Surrogate-model predictions

compound; functional; remark; result
Rh (001) on top of Ti-terminated orthorhombic perovskite-type CaTiO3 (010); surrogate r²SCAN+rVV10; this method failed a lab check: a work of adhesion's change between two substrates; work of interfacial separation per unit area 1.92 J m⁻²
P4/mmm NbIr(110) on Pbca PdS2(001); surrogate r²SCAN+rVV10; this method failed a lab check: work of separation; interface separation energy 2.57 J m⁻²
Zn (10-10) [P6_3/mmc]/Ag2BaGeS4 (110) [I-42m] junction; surrogate r²SCAN+rVV10; this method failed a lab check: work of separation; interface separation energy 0.98 J m⁻²
ZrSi2 (010) [Cmcm]/Nb5Te4 (110) [I4/m] junction; surrogate r²SCAN+rVV10; -; interface separation energy 1.86 J m⁻²
Zn2V2O7 (021) [C2/m]/Sr3BiN (100) [Pm-3m] junction; surrogate r²SCAN+rVV10; -; interface separation energy 1.21 J m⁻²
I41md TaAs(101) on Fm-3m PtSn2(111); surrogate r²SCAN+rVV10; -; interface separation energy 1.44 J m⁻²
MgB2 (10-10) [P6/mmm]/CaAl4O7 (100) [C2/c] junction; surrogate r²SCAN+rVV10; this method failed a lab check: work of separation; interface separation energy 1.4 J m⁻²
SiO2 (10-10) [P3_221]/Bi2O2Se (112) [I4/mmm] junction; surrogate r²SCAN+rVV10; -; interface separation energy 1.47 J m⁻²